crystal  symmetry  system  functional  vacuum work function [eV]
CrZr31N32  Pm-3m  (100) surface  ML-r²SCAN  2.3
FeGaAl(1 1 2)  I41/acd  -  ML-r²SCAN  4.3
Mg8Rh4B(3 1 1)  Fd-3m  -  ML-r²SCAN  3.7
La4PNSe2  P2/m  (20-1) surface  ML-r²SCAN  2.7
MnCoRe(1 0 3)  P-4n2  -  ML-r²SCAN  4.5
Ga7B3(3 0 1)  Im-3  -  ML-r²SCAN  4.3
LuCuGe(0 0 1)  Pnma  -  ML-r²SCAN  3.8
Zr6RhN(1 0 3)  P4mm  -  ML-r²SCAN  3.6
InTi2VSe6(10-12)  P-31m  -  ML-r²SCAN  5.1
Na2TaN2(0001)  P-3m1  -  ML-GGA-PBEsol  3.6
Y4Co9Si8Ni(10-10)  P63/mmc  -  ML-r²SCAN  4.0
GdNi3(0001)  P3m1  -  ML-r²SCAN  3.0